Provenance: each value below was estimated by a machine-learned model emulating the named method, and none was calculated or measured. Some random noise has been added.

In the ML-estimated hybrid DFT (HSE06) description of an interstitial Na atom neighboring an Al dopant on a Ge site in zinc-blende SiGe (chemically ordered alloy), the pairing energy (neutral defects, isolated defects minus complex) is 1.3 eV.
In this work, the binding energy E_b (neutral pair from neutral constituents, energy released on pairing) for an interstitial silver atom complexed with a boron substitutional in diamond-cubic Ge (Fd-3m) at the ML-estimated hybrid DFT (HSE06) level is 1.3 eV.
Method: ML-estimated hybrid DFT (HSE06); property: association energy (neutral defects, positive if bound); structure: the complex formed by the oxygen interstitial and a calcium dopant on a germanium site in zincblende Si0.5Ge0.5 (compositionally ordered alloy); value: 1.63 eV.
Using ML-estimated hybrid DFT (HSE06), we find that the total association energy (energy released when the vacancy and all dopants come together, all species neutral) for a cluster of two Sn and one As substituted next to a vacancy in diamond-cubic Ge is about 2.6 eV.
For the binding energy (positive if they attract) (between neutral defects) for a defect pair of substitutional gallium and a tungsten interstitial in diamond cubic silicon, the ML-estimated hybrid DFT (HSE06) value is 1.5 eV.
The table lists the ML-estimated hybrid DFT (HSE06) interstitial binding energy (relative to the existing neutral cluster and a distant neutral interstitial, positive if bound) for interstitial Mo bound to the vacancy-dopant cluster In3V in α-Ge as 2.1 eV.
Q: What is the ML-estimated hybrid DFT (HSE06) binding energy (neutral pair from neutral constituents, positive means attraction) for the B_Si–Ca_Si pair in elemental silicon-I? A: 0.97 eV.
If you need the binding energy (positive means attraction) for neutral defects for In$_{Si}$-Hf$_{i}$ in zinc-blende Si$_{0.5}$Ge$_{0.5}$ (ordered alloy phase), ML-estimated hybrid DFT (HSE06) gives about 1.60 eV.
Going by ML-estimated hybrid DFT (HSE06), the total binding energy (energy released on assembling the neutral cluster from isolated neutral defects) for the vacancy-dopant cluster Te2S2V in diamond cubic silicon should be about 11.27 eV.
Note on a cluster of four S substituted next to a vacancy in diamond-cubic Ge (Fd-3m) after capturing one Al atom in an interstitial position: interstitial binding energy (relative to the existing neutral cluster and a distant neutral interstitial, positive if bound) with ML-estimated hybrid DFT (HSE06) is 2.4 eV.
In the case of an extra S atom between lattice sites added to the Te2V cluster in diamond cubic Si (Fd-3m) (remark: all defects neutral), the interstitial-to-cluster binding energy from ML-estimated hybrid DFT (HSE06) is 3.19 eV.
Modelling a nearest-neighbor Zn(i)–Te(Ge) pair in α-germanium with ML-estimated hybrid DFT (HSE06), one finds that the binding energy (positive if they attract) (between neutral defects) is 0.6 eV.
Question: For a pair made of a La-for-Ge substitution and a Na interstitial (La_Ge–Na_i) in zinc-blende SiGe (F-43m, ordered mixed crystal), what is the binding energy (positive if they attract) (between neutral defects) in ML-estimated hybrid DFT (HSE06)? Answer: about 2.38 eV.
The ML-estimated hybrid DFT (HSE06) functional places the E_bind for neutral pair from neutral constituents (isolated defects minus complex) for the gallium-platinum pair (Ga_Si–Pt_Si) in Si at about 0.1 eV.
